Machine-learned estimates follow: all values approximate what the named method would give, and none is a calculation or measurement. Some random noise has been added.

For C_Ge-Mg_Si in zinc blende Si0.5Ge0.5 (alloy with ordered site occupancy), the ML-DFT-HSE06 binding energy (positive if they attract) (between neutral defects) is 1.65 eV.
This section concerns interstitial Pt in the interfacial region of ZrSi₂/SiGe(110) (remark: an idealized interface), whose energy of segregation (dopant at the optimal interface site minus dopant in the semiconductor) in ML-DFT-r2SCAN is -2.89 eV.
The predicted relaxed separation energy per unit area for the Pd(001)-on-ZrO₂(101) (tetragonal zirconia type) interface carrying H at 0.58 monolayer coverage (remark: this method failed a lab check: a work of adhesion's change between two substrates), using ML-r2SCAN+rVV10, is 0.95 J/m².
Next is a substitutional Co impurity adjacent to a substitutional Zn impurity in diamond-cubic Ge, where ML-DFT-HSE06 puts the pairing energy for neutral pair from neutral constituents (positive if bound) at 0.3 eV.
Estimated pairing energy (positive = bound) for neutral pair from neutral constituents for As_Al–Cu_Al in θ-Al2O3 (#12) (ML-DFT-HSE06): 5.6 eV.
If you need the relaxed film-substrate work of separation for rock salt-structured ZrN(001) covered first with S at a coverage of 1/2 ML and then with Cu(001) (remark: not checked against measurements), ML-DFT-r2SCAN gives 1.62 J/m².
With ML-DFT-r2SCAN, the interface segregation energy (lowest-energy interface site minus semiconductor bulk site) for Bi substituting for Si at an interface site in the Pt₂Ge/Si(111) stack (remark: an idealized interface) is -1.0 eV.
Modelling Ni(111) deposited over F at a dose of 2.7e14 cm^-2 on monoclinic tungsten trioxide-structured WO₃(010) (remark: this method failed a lab check: a work of adhesion's change between two substrates) with ML-r2SCAN+rVV10, one finds that the relaxed work of separation (cost per unit area of detaching the film, with the impurity on the more favourable face) is 1.2 J/m².
The short answer is that the ML-DFT-HSE06 complex binding energy (neutral pair from neutral constituents, energy released on pairing) for Cu on B's site next to interstitial Cr in cubic BAs (F-43m) is about 2.6 eV.
For S-site As next to W-site Ta in tungstenite (WS2) (P63/mmc, No. 194), the binding energy (positive if they attract) (between neutral defects) at the ML-DFT-HSE06 level of theory is 0.5 eV.
Modelling interstitial Mn at the YSb/Si(111) interface (remark: an idealized interface) with ML-DFT-r2SCAN, one finds that the segregation energy (best interface site versus semiconductor bulk, negative values favour pile-up) is -1.6 eV.
In the ML-DFT-HSE06 description of a complex of a lanthanum dopant on a germanium site and a nickel dopant on a germanium site in zinc-blende Si0.5Ge0.5 (F-43m, an ordered alloy), the Eb (neutral pair from neutral constituents, energy released on pairing) is 1.30 eV.
For reference, the ML-DFT-HSE06 interstitial binding energy (relative to the existing neutral cluster and a distant neutral interstitial, positive if bound) for one Li atom in an interstitial position trapped by a monovacancy with two Bi substituted in its first shell in diamond-cubic Ge (Fd-3m) is 1.2 eV.
Using ML-DFT-HSE06, we find that the trap binding energy (last interstitial only, all species neutral, positive if trapped) for the complex formed when one Li atom in an interstitial position joins a vacancy decorated with three In on adjacent substitutional sites in diamond-cubic Ge (Fd-3m) is 1.0 eV.
The short answer is that the ML-DFT-r2SCAN dopant segregation energy (positive if the dopant prefers the semiconductor interior to every interface site) for the Cl_i defect where PdTe (relaxed from COD 1538227) meets Si(111) (remark: an idealized interface) is -2.8 eV.
In the ML-DFT-HSE06 description of the nearest-neighbour pair of C occupying one S site and the Zn-on-Mo substitution in 1L-MoS₂, the neutral-pair binding energy (positive when the pair is more stable than its separate neutral parts) is 1.4 eV.
